Gd3GaO6 (110)/Zn2SiO4 (11-20) was studied in ML-r²SCAN+rVV10 (remark: this method failed a lab check), where its work of separation equals 1.62 J/m².